Surrogate-model predictions

α-Al2O3, C_Al-Sb_Al complex | surrogate HSE06 | pair binding energy for a Fermi level at the valence band's top -0.46 eV
diamond cubic Si (space group Fd-3m), complex of an extra, interstitial cobalt atom and a manganese interstitial | surrogate HSE06 | binding energy for E_F pinned at the valence band's top -0.34 eV
bulk 2H-WS2, Al_W substitution next to a V_W vacancy | ML-estimated HSE06 | binding energy in the neutral charge state 1.03 eV
germanium, first-neighbour pair formed by the H_i defect and Zn on the Ge sublattice | ML-predicted HSE06 | pair binding energy at total charge -1 1.1 eV
HfO2 (space group Pca21), W atom occupying a Hf site next to Y replacing a Hf atom | ML-HSE06 | binding energy (positive if they attract) (W_Hf(+1) + Y_Hf(-1) → W_Hf–Y_Hf(0)) 0.3 eV
rock-salt MgO, complex of Br occupying one O site and substitutional F on the O site at nearest-neighbour separation | ML-estimated HSE06 | binding energy (attraction positive) for Br_O(-1) + F_O(+1) → Br_O–F_O(0) 0.95 eV
bulk 2H-WSe2, nearest-neighbor pair of an extra, interstitial Cu atom and P substituting for Se | estimated HSE06 | binding energy in the neutral charge state 1.89 eV
wurtzite GaN, substitutional Ni on the Ga site in the first coordination shell of a single Fe atom replacing Ga | ML-estimated HSE06 | binding energy for E_F pinned at mid-gap 0.03 eV
monoclinic ZrO2 (space group P21/c), aluminum at a zirconium site next to substitutional tungsten on the zirconium sublattice | surrogate HSE06 | neutral complex dissociation energy 3 eV
β-Ga2O3, single H interstitial in the first coordination shell of the Fe interstitial | ML-predicted HSE06 | binding energy for Fe_i(+1) + H_i(+1) → Fe_i–H_i(+2) -0.33 eV
quartz-type GeO2, La at a site normally held by Ge with Be occupying one Ge site as its nearest neighbour | ML-predicted HSE06 | binding energy of the complex formed via Be_Ge(0) + La_Ge(+1) → Be_Ge–La_Ge(+1) 2.73 eV
4H-SiC, nearest-neighbor pair of a Na interstitial and Pt at a Si site | ML-estimated HSE06 | stabilization energy of the pair in Pt_Si(0) + Na_i(+1) → Pt_Si–Na_i(+1) 0.38 eV
rutile TiO2, N at a site normally held by O with Sn substituting for Ti as its nearest neighbour | ML-estimated HSE06 | binding energy of the pair in charge state +4 0.01 eV
cubic In2O3, Mn_i interstitial beside a Ni_In substitution | ML-HSE06 | association energy for Ni_In(-1) + Mn_i(+2) → Ni_In–Mn_i(+1) 1.56 eV
wurtzite ZnO, Br at a site normally held by O and Mg on the Zn sublattice side by side | surrogate HSE06 | E_B (neutral) -0.09 eV
Hf0.5Zr0.5O2 in hafnia's polar orthorhombic form, with Hf and Zr in alternate (001) planes, Ca_Zr-Si_Hf complex | surrogate HSE06 | binding energy for Ca_Zr(-2) + Si_Hf(-2) → Ca_Zr–Si_Hf(-4) -0.24 eV
zinc-blende InP (space group F-43m), Sn on the In site paired with a Cu_i interstitial | ML-estimated HSE06 | association energy for Sn_In(+1) + Cu_i(+1) + 2 e⁻ → Sn_In–Cu_i(0) -0.29 eV
C-type yttrium oxide, substitutional manganese on the yttrium site adjacent to vanadium in an interstitial position | estimated HSE06 | binding energy (positive if they attract) (Mn_Y(-1) + vanadium_i(-1) → Mn_Y–vanadium_i(-2)) 1.11 eV
zinc-blende GaP, first-neighbour pair formed by Se on the P sublattice and the Se_P substitutional defect | ML-HSE06 | binding energy (Fermi level at the valence band's top) -0.36 eV
α-SnO (space group P4/nmm), interstitial Li atom immediately neighbouring Co at an interstitial site | estimated HSE06 | binding energy for E_F pinned at the conduction band's bottom -0.06 eV
beta-Si3N4 (space group P63/m), substitutional Fe on the Si site next to an empty Si lattice site | estimated HSE06 | energy gain upon Fe_Si(+1) + v_Si(0) → Fe_Si–v_Si(+1) 1.03 eV
cubic BN, Ag on B's site next to Ga on B's site | surrogate HSE06 | binding energy when E_F lies at the valence band's top 0.16 eV
zinc-blende CdTe, one Li atom in an interstitial position immediately neighbouring Ag occupying one Cd site | ML-HSE06 | Fermi-level-dependent binding energy at the valence band's top 0.3 eV
molybdenite (MoS2) (space group P63/mmc), S atom at an interstitial site beside an extra, interstitial H atom | surrogate HSE06 | E_B (neutral) 1.03 eV
rhombohedral LaAlO3 (space group R-3c), N atom occupying an O site next to a Cl_i interstitial | ML-HSE06 | binding energy for all-neutral constituents 1.22 eV
alpha-quartz SiO2 (space group P3221), nearest-neighbor pair of an O atom at an interstitial site and Re on the Si site | ML-predicted HSE06 | binding energy with the Fermi level at the valence band's top -0.29 eV
2H-AlN, substitutional Mn on the Al site with substitutional P on the Al site as its nearest neighbour | ML-predicted HSE06 | pair binding energy (Mn_Al(-1) + P_Al(-2) → Mn_Al–P_Al(-3)) -0.32 eV
C (space group Fd-3m), complex of substitutional O on the C sublattice and a Fe atom at an interstitial site | ML-predicted HSE06 | binding energy (positive if they attract) (between neutral defects) 4.48 eV
zinc-blende AlAs, sulfur replacing an arsenic atom paired with a vacant aluminum site | ML-estimated HSE06 | binding energy (positive if they attract) (S_As(+1) + v_Al(0) → S_As–v_Al(+1)) 0.54 eV
HfSiO4 (space group I41/amd), substitutional Sn on the Hf sublattice paired with a C atom at an interstitial site | surrogate HSE06 | binding energy when E_F lies at the conduction band's bottom -2.2 eV
Si2N2O (space group Cmc21), Hf_Si-Se_O pair | ML-predicted HSE06 | fixed-charge binding energy for Hf_Si(0) + Se_O(+2) → Hf_Si–Se_O(+2) 1.2 eV
zinc-blende ZnS (space group F-43m), Mo on Zn's site next to interstitial Cl | ML-HSE06 | fixed-charge binding energy (q = +3) -0.69 eV